Crystal & Space group & Method & Work function [eV] \\
\hline
YSc2AuN(1 1 0) surface & No. 123 & ML-r²SCAN & 2.69 \\
Mg5Pt5Sb(10-11) surface & No. 156 & ML-r2SCAN+rVV10 & 3.98 \\
ordered Hf0.125Zr0.625Ti0.25(0 0 1) surface & No. 71 & ML-r²SCAN & 3.68 \\
TiRuIr6(1 1 0) surface & No. 225 & ML-r²SCAN & 4.70 \\
Y2MgGa2(3 0 1) surface & No. 127 & ML-PBEsol & 3.63 \\
Sb3TaO(1 1 0) surface & No. 221 & ML-r²SCAN & 4.39 \\
Ti4ReBN2(10-12) surface & No. 194 & ML-r²SCAN & 3.64 \\
TiNiSb(3 1 1) surface & No. 216 & ML-r²SCAN & 4.14 \\